1. NiCoSe2 in P-4m2, No. 115: ML-r²SCAN+rVV10 plasma frequency ωp 2.38 eV
2. Sc5Se4 in I4/m, No. 87: ML-r²SCAN+rVV10 plasma frequency ωp 2.01 eV
3. Sr3Al2Ga9 in Immm, No. 71: ML-r²SCAN plasma frequency ωp 4.45 eV
4. Zr3In7 in C2/m, No. 12: ML-r²SCAN plasma frequency ωp 3.58 eV